Surrogate-model predictions

With estimated r2SCAN+rVV10, we obtain for orthorhombic perovskite-type CaZrO₃(001) with a Ca(111) overlayer (remark: this method failed a lab check: a work of adhesion's change between two substrates) a reversible work per unit area to separate the interface into two free surfaces of 1.14 J m-2.

Calculations on tetragonal TiAl(001) on a pyrochlore Gd₂Ti₂O₇(110) substrate with estimated r2SCAN+rVV10 (remark: this method failed a lab check: work of separation) yield a work per unit area to separate the interface into two free surfaces of 1.96 J m-2.

Calculations on wurtz-stannite AgCd₂GaS₄(100) on a trigonal CaIr₂P₂(101̄0) substrate with estimated r2SCAN+rVV10 yield a work per unit area to separate the interface into two free surfaces of 1.34 J m-2.

Calculations on rhombohedral Bi₃Se₄(0001) on a tetragonal La₂O₂Te(102) substrate with estimated r2SCAN+rVV10 (remark: this method failed a lab check: work of separation) yield a work per unit area to separate the interface into two free surfaces of 0.38 J m-2.

With estimated r2SCAN+rVV10, we obtain for orthorhombic antiperovskite Ba₃GeO(010) on a defect chalcopyrite ZnAl₂Se₄(100) substrate a work per unit area to separate the interface into two free surfaces of 0.84 J m-2.

With estimated r2SCAN+rVV10, we obtain for R-3m PtTe(0001) on P63/mmc Ta2AlC(0001) a work per unit area to separate the interface into two free surfaces of 2.34 J m-2.

Calculations on orthorhombic SrGd₂O₄(001) on a rhombohedral double perovskite Ba₂BiSbO₆(112̄0) substrate with estimated r2SCAN+rVV10 yield a work per unit area to separate the interface into two free surfaces of 1.22 J m-2.

Calculations on fcc Cu(100) on a cubic HfRu(100) substrate with estimated r2SCAN+rVV10 yield a work per unit area to separate the interface into two free surfaces of 3.64 J m-2.

Calculations on tetragonal TiAl₃(001) on an orthorhombic perovskite YScO₃(100) substrate with estimated r2SCAN+rVV10 (remark: this method failed a lab check: work of separation) yield a work per unit area to separate the interface into two free surfaces of 1.78 J m-2.

Calculations on hexagonal MoC(101̄0) on a hexagonal YSi₂(101̄1) substrate with estimated r2SCAN+rVV10 yield a work per unit area to separate the interface into two free surfaces of 2.76 J m-2.

With estimated r2SCAN+rVV10, we obtain for P-6m2 MoP(10-11) on Cmcm LaRh(010) a work per unit area to separate the interface into two free surfaces of 2.53 J m-2.

Calculations on hexagonal ZrB₂(101̄1) on a hexagonal Zr(101̄1) substrate with estimated r2SCAN+rVV10 yield a work per unit area to separate the interface into two free surfaces of 4.03 J m-2.

With estimated r2SCAN+rVV10, we obtain for B1 NdSb(100) on an orthorhombic Nb₅B₆(010) substrate a work per unit area to separate the interface into two free surfaces of 2.67 J m-2.

With estimated r2SCAN+rVV10, we obtain for TaN(101̄0) (P6̄m2) on a tetragonal Pt₂Si(100) substrate a work per unit area to separate the interface into two free surfaces of 1.66 J m-2.

Calculations on P63/mmc Ti2AlC(0001) on I4/mmm NbGa3(112) with estimated r2SCAN+rVV10 yield a work per unit area to separate the interface into two free surfaces of 3.98 J m-2.

Calculations on cubic Ge(111) on a cubic BAs(111)A substrate with estimated r2SCAN+rVV10 yield a work per unit area to separate the interface into two free surfaces of 2.22 J m-2.